At the ML-DFT-HSE06 level, Si₂MoN₄ [P6̄m2, no. 187] shows an estimated E_gap of 2.27 eV.
At the ML-DFT-HSE06 level, BiTi₂O₅ [P1̄, no. 2] shows an estimated E_gap of 0.85 eV.
According to ML-DFT-HSE06, K₁₂SiSe₃Cl₁₀ [Im3̄m, no. 229] has an estimated E_gap of 3.10 eV.
At the ML-DFT-HSE06 level, BaTi₂Nb₂O₆ [P4/mmm, no. 123] shows an estimated E_gap of 0.00 eV.